# Learned estimates of DFT results for materials that may not exist (not calculations)

ML-r2SCAN with spin–orbit coupling run on ZnSrF4 [Cmc21] finished: spin splitting of the conduction band = 0.0 meV
ML-r2SCAN with spin–orbit coupling run on Ba3BiO3Cl3 [Pnma] finished: spin splitting of the conduction band = 0.0 meV
ML-r2SCAN with spin–orbit coupling run on AgPaSiO5 [C2/c] finished: spin splitting of the conduction band = 0.0 meV
ML-r2SCAN with spin–orbit coupling run on KCs3Br4 [Cmmm] finished: spin splitting of the conduction band = 0.0 meV
ML-r2SCAN with spin–orbit coupling run on Zn4Se3S [Pmn21] finished: spin splitting of the conduction band = 0.0 meV
ML-r2SCAN with spin–orbit coupling run on ScEu2SbO6 [Fm-3m] finished: spin splitting of the conduction band = 0.0 meV
ML-r2SCAN with spin–orbit coupling run on Y2ZnS4 [Fd-3m] finished: spin splitting of the conduction band = 0.0 meV
ML-r2SCAN with spin–orbit coupling run on C6Ca2K2N2O4 [Pnma] finished: spin splitting of the conduction band = 0.0 meV
ML-r2SCAN with spin–orbit coupling run on Zn3Tl3GdO12 [P21] finished: spin splitting of the conduction band = 0.0 meV
ML-r2SCAN with spin–orbit coupling run on K3PoSe3Cl [R3m] finished: spin splitting of the conduction band = 34.6 meV
ML-r2SCAN with spin–orbit coupling run on O12H14CaAs8 [P21/c] finished: spin splitting of the conduction band = 0.0 meV
ML-r2SCAN with spin–orbit coupling run on UY6S12 [P-3m1] finished: spin splitting of the conduction band = 0.0 meV
ML-r2SCAN with spin–orbit coupling run on Mg2La2Ba15Te8S12 [P-1] finished: spin splitting of the conduction band = 0.0 meV
ML-r2SCAN with spin–orbit coupling run on Ca4Zn4Si7GeAs16 [P3] finished: spin splitting of the conduction band = 0.1 meV
ML-r2SCAN with spin–orbit coupling run on Cs2SbCl7 [Fm-3m] finished: spin splitting of the conduction band = 0.0 meV
ML-r2SCAN with spin–orbit coupling run on KMgI3 [Cmcm] finished: spin splitting of the conduction band = 0.0 meV
ML-r2SCAN with spin–orbit coupling run on AcHTe [P63/mmc] finished: spin splitting of the conduction band = 0.0 meV
ML-r2SCAN with spin–orbit coupling run on AlSr2SbTe5 [Cmc21] finished: spin splitting of the conduction band = 10.6 meV
ML-r2SCAN with spin–orbit coupling run on Ca3MgZr6Cl18 [R-3c] finished: spin splitting of the conduction band = 0.0 meV
ML-r2SCAN with spin–orbit coupling run on Nd2LuSb5O12 [P-3m1] finished: spin splitting of the conduction band = 0.0 meV
ML-r2SCAN with spin–orbit coupling run on α-HfNI finished: spin splitting of the conduction band = 0.0 meV
ML-r2SCAN with spin–orbit coupling run on Y3BiO6 [R-3] finished: spin splitting of the conduction band = 0.0 meV
ML-r2SCAN with spin–orbit coupling run on Fr2RbF3 [P213] finished: spin splitting of the conduction band = 0.0 meV
ML-r2SCAN with spin–orbit coupling run on Cs4Te3P2Se3 [P21/c] finished: spin splitting of the conduction band = 0.0 meV